ML-r2SCAN gives InGaAs2(001) covered by TiSi an interface energy of 0.73 J/m².
ML-r²SCAN with HSE06's shift gives Al-Y-Hf-O glass (cation ratio Al:Y:Hf = 72:15:13) (remark: a learned potential made the glass; this method failed a lab check) an estimated Tauc band gap of 5.90 eV.
ML-HSE06 gives Ba3Lu2Ta2Mo3O20 [C2/c] an estimated E_gap of 4.55 eV.
ML-r²SCAN+rVV10 gives AuRb5O2Se [P4/mmm, no. 123] a hole effective mass m_p* of 2.97 m_0.
ML-r2SCAN gives GaFe3Ta2Sb [R3m, no. 160] (temperature: 300) a lattice contribution to the thermal conductivity at 300 K (directional average, single isotope per element, r2SCAN + BTE) of 14.3 W/m-K.
ML-r2SCAN predicts that the (102) surface of AlAg2Y3 [P4/mmm, no. 123] has a surface formation energy of 1.19 J/m².
ML-r2SCAN gives Ir6YSi4 [Amm2, no. 38] an E_form of -0.88 eV atom⁻¹.
ML-r²SCAN+rVV10 predicts that AlRb3Cs6P4 [P63/mmc, no. 194] has an electron effective mass m* of 0.34 m_0.
ML-r2SCAN predicts that non-crystalline cobalt-nickel-gold-boron (57 at.% Co, 22 at.% Ni, 8 at.% Au and 13 at.% B) (remark: a learned potential made the glass) has a formation energy per atom (E_form) of 0.09 eV atom⁻¹.
ML-r²SCAN+rVV10 gives Y19.7Si15La8.1O28.6N28.6 glass (remark: a learned potential made the glass) a modulus of elasticity of 109 GPa.
ML-HSE06 gives a fluorine-on-oxygen substitution in PdSeO3 [P21/m, no. 11] (remark: further charges may be stable) a (0/-1) level relative to the valence band maximum of 1.67 eV.
ML-r²SCANh predicts that BeZn2CdTe4 [I-42m, no. 121] has a high-frequency dielectric constant of 7.17.
an ML model of the study of adsorption in HSE06 (starting from r²SCAN's structures) predicts that the (10-11) surface of Ta5WC3 [P3m1] has an E_ads(H) from HSE06 of -1.37 eV.
ML-r2SCAN gives GaMg on top of a-HfO2 (remark: a learned potential made the glass) a work of separation W_sep without relaxation of 1.92 J/m².
ML-r²SCAN with HSE06 band edges gives CuZn on Ge(001) (remark: this method failed a lab check) a Schottky barrier Φ_n of 0.58 eV.
ML-r2SCAN gives amorphous Ni39Sb11P4Se46 (remark: a learned potential made the glass) an ε(0) of 18.2.
ML-r2SCAN predicts that Ba4HfAl3 [Pmm2] has a plasma energy of 1.87 eV.
ML-HSE06 predicts that HfCr2In3O9 [C2, no. 5] has an estimated E_gap of 2.36 eV.
ML-r2SCAN gives SiCu3 [P63/mmc] a plasma energy of 6.77 eV.
ML-r²SCAN with HSE06's shift gives Sn-In-W-Ga-O glass (cation ratio Sn:In:W:Ga = 29:27:26:18) (remark: a learned potential made the glass; this method failed a lab check) an estimated Tauc band gap of 3.62 eV.
an ML model of a learned potential predicts that Ta-La-Al-O glass (cation ratio Ta:La:Al = 38:36:26) has a mass per unit volume of 6.09 g/cm^3.
ML-r²SCAN+rVV10 predicts that GaAu2CoSb2 [I212121, no. 24] has an E_form of -0.02 eV atom⁻¹.
ML-r²SCAN+rVV10 with HSE06 band edges predicts that Fm-3m NaF(100)/P-3m1 CaI2(0001), lattice match 2 has a valence band offset of NaF with respect to CaI2 of -1.68 eV.
ML-r2SCAN predicts that MgPdSb2 [P4/nmm] has an electrical resistivity at 300 K of 33.4 micro-ohm cm.